orthorhombic platinum oxide PtO4(001) (Pmna, orthorhombic)
functional: an ML model of the study of adsorption in HSE06 (starting from r²SCAN's structures)
energy of adsorption of NH3 from the Heyd–Scuseria–Ernzerhof (HSE06) functional: -1.29 eV

VPt contact on InP(100)
functional: ML-r2SCAN meta-GGA
specific interfacial energy: 0.59 J/m²

cubic rubidium palladium fluoride Rb2PdF6 (Fm-3m, cubic), hydrogen in an interstitial position (H_i)
functional: ML-HSE06 hybrid DFT
remark: further charges may be stable
(0/−1) CTL above the VBM: 3.83 eV

orthorhombic Al5Ge2Te2(110) (Cmce, orthorhombic)
functional: ML-r2SCAN meta-GGA
work function Φ: 4.25 eV